Surrogate-model predictions

Pb(111) on LiCl(110) (rock salt structure) by ML-r²SCAN+rVV10 (remark: this method failed a lab check: a work of adhesion's change between two substrates) -> interface separation energy 0.3 J m-2
orthorhombic IrGe(011) on a trigonal CaMg₂As₂(0001) substrate by ML-r²SCAN+rVV10 (remark: this method failed a lab check: work of separation) -> work of separation per unit area 1.6 J m-2
cubic InP(110) on a cubic PbS(100) substrate by ML-r²SCAN+rVV10 -> work of separation per unit area 0.4 J m-2
cubic ZrRh₃(110) on a cubic HfRu(111) substrate by ML-r²SCAN+rVV10 -> work of separation per unit area 5.1 J m-2
hexagonal La(0001) on a tetragonal Na₂HgO₂(001) substrate by ML-r²SCAN+rVV10 (remark: this method failed a lab check: work of separation) -> work of separation per unit area 3.8 J m-2
La(111)/LaAlO₃(10−10) (rhombohedral perovskite structure) by ML-r²SCAN+rVV10 (remark: this method failed a lab check: a work of adhesion's change between two substrates) -> interface separation energy 1.6 J m-2
P4/mmm MnPt(001) on I41/a SrZnF4(001) by ML-r²SCAN+rVV10 (remark: this method failed a lab check: work of separation) -> work of separation per unit area 1.2 J m-2
SnSe(100) [Pnma] on a tetragonal Pr₂O₂Te(101) substrate by ML-r²SCAN+rVV10 -> work of separation per unit area 0.6 J m-2